# Approximate values from a learned model for materials that may not exist (not simulated directly)

Crystal; Theory; Free energy of segregation to grain boundaries [eV]
W alloyed with Sc (T = 700 K); ML-DFT (r2SCAN); -0.7
Ti alloyed with In (T = 600 K); ML-DFT (r2SCAN); -0.2
S in Co at 400 K; ML-DFT (r2SCAN); -1.1
Ni alloyed with P (T = 700 K); ML-DFT (r2SCAN); -1.0
Au alloyed with Se (T = 800 K); ML-DFT (r2SCAN); -0.5
W alloyed with N (T = 650 K); ML-DFT (r2SCAN); -2.8
Ir alloyed with Pt (T = 600 K); ML-DFT (r2SCAN); -0.3
Cu alloyed with Re (T = 850 K); ML-DFT (r2SCAN); -0.3
V in Al at 600 K; ML-DFT (r2SCAN); -0.2
Ti alloyed with F (T = 800 K); ML-DFT (r2SCAN); -0.2
Y in Ru at 600 K; ML-DFT (r2SCAN); -1.1
Rh alloyed with Ga (T = 600 K); ML-DFT (r2SCAN); -0.3
Si in Co at 400 K; ML-DFT (r2SCAN); -0.3
Ti alloyed with Pd (T = 450 K); ML-DFT (r2SCAN); -0.3
Al alloyed with Sn (T = 450 K); ML-DFT (r2SCAN); -0.7
Ir alloyed with Te (T = 700 K); ML-DFT (r2SCAN); -1.3
Br in Au at 700 K; ML-DFT (r2SCAN); -0.5
Ni alloyed with F (T = 500 K); ML-DFT (r2SCAN); -1.5
Ni alloyed with Hg (T = 550 K); ML-DFT (r2SCAN); -0.8
Ti alloyed with Sc (T = 700 K); ML-DFT (r2SCAN); -0.1
K in Ta at 550 K; ML-DFT (r2SCAN); -1.8
Ni alloyed with Ti (T = 400 K); ML-DFT (r2SCAN); -0.4
Ga in Ag at 900 K; ML-DFT (r2SCAN); -0.2
Cu alloyed with Te (T = 400 K); ML-DFT (r2SCAN); -1.0